Estimated by a model fitted to DFT

1. Ni₃Si(110)/Sr₃Ti₂O₇(001) interface: surrogate r²SCAN+rVV10 (remark: this method failed a lab check: work of separation) work of separation 1.5 J/m²
2. TiSi₂(001) [Fddd]/WS₂(0001) interface: surrogate r²SCAN+rVV10 (remark: this method failed a lab check: work of separation) work of separation 0.6 J/m²
3. NiSi₃P₄(102)/Zr₃GeO₈(001) interface: surrogate r²SCAN+rVV10 work of separation 0.8 J/m²
4. P21/m Ir4Si5(100) on Pnnm Pd2B(110): surrogate r²SCAN+rVV10 work of separation 2.5 J/m²
5. P-3m1 PtTe2(0001) on Fm-3m Pd(111): surrogate r²SCAN+rVV10 work of separation 2.1 J/m²
6. Na₂PtO₂(010)/Mg₂Ge(110) interface: surrogate r²SCAN+rVV10 work of separation 1.2 J/m²
7. R-3m RbErO2(10-14) on Pm-3m BaZrO3(110): surrogate r²SCAN+rVV10 work of separation 1 J/m²
8. Cu(110)/La₂Hf₂O₇(110) interface: surrogate r²SCAN+rVV10 (remark: this method failed a lab check: work of separation) work of separation 0.9 J/m²
9. Ag₂F(101̄0)/hexagonal NbN(101̄2) interface: surrogate r²SCAN+rVV10 work of separation 4.1 J/m²
10. HfSiO₄(101)/RbLaSe₂(101̄4) interface: surrogate r²SCAN+rVV10 work of separation 0.9 J/m²
11. TiIr₃(110)/Ag(110) interface: surrogate r²SCAN+rVV10 work of separation 2.9 J/m²
12. Ta₄AlC₃(0001)/V₃B₂(110) interface: surrogate r²SCAN+rVV10 work of separation 5.8 J/m²
13. hexagonal Co(101̄0)/ThNi₂(101̄1) interface: surrogate r²SCAN+rVV10 work of separation 3.5 J/m²
14. IrSi(101)/MnTe(101̄0) interface: surrogate r²SCAN+rVV10 (remark: this method failed a lab check: work of separation) work of separation 1.2 J/m²
15. Cr(111)/AgAlTe₂(110) interface: surrogate r²SCAN+rVV10 (remark: this method failed a lab check: work of separation) work of separation 1.8 J/m²
16. YSb(100)/Ti₂GaC(0001) interface: surrogate r²SCAN+rVV10 work of separation 2.5 J/m²